Estimated by a model fitted to DFT

ML-estimated r2SCAN+rVV10 run on Fm-3m K2Se(110) on R-3 BiI3(01-12) finished: work of separation = 0.62 J/m²
ML-estimated r2SCAN+rVV10 run on P6_3/mmc Zr(0001) on P6/mmm LaGa2(0001) finished: work of separation = 3.31 J/m²
ML-estimated r2SCAN+rVV10 run on R-3m NaYS2(10-14) on Pnma SrSnO3(010) finished: work of separation = 2.08 J/m²
ML-estimated r2SCAN+rVV10 run on Fm-3m Pt(100) on Pnnm PtGe2(010) finished: work of separation = 3.66 J/m²
ML-estimated r2SCAN+rVV10 run on CuAu(101) on BeO(11−20) (remark: this method failed a lab check: a work of adhesion's change between two substrates) finished: work of separation = 0.65 J/m²
ML-estimated r2SCAN+rVV10 run on Im-3m W(100) on R-3 YI3(0001) (remark: this method failed a lab check: work of separation) finished: work of separation = 0.67 J/m²
ML-estimated r2SCAN+rVV10 run on Immm CsS(010) on R-3 ZnTiO3(0001) finished: work of separation = 0.85 J/m²
ML-estimated r2SCAN+rVV10 run on R-3m PdCoO2(01-12) on Immm RbO(011) (remark: this method failed a lab check: work of separation) finished: work of separation = 0.53 J/m²
ML-estimated r2SCAN+rVV10 run on Pm-3m ThRh3(110) on Im-3m Li(100) finished: work of separation = 2.77 J/m²
ML-estimated r2SCAN+rVV10 run on R-3m RbLuSe2(11-20) on Imm2 SrSi6N8(010) finished: work of separation = 0.8 J/m²
ML-estimated r2SCAN+rVV10 run on Cmcm Hf3AlN(010) on Pm-3m NbIr3(110) finished: work of separation = 5.56 J/m²
ML-estimated r2SCAN+rVV10 run on P4/nmm LaCuOSe(102) on P4mm PbTiO3(100) finished: work of separation = 1.44 J/m²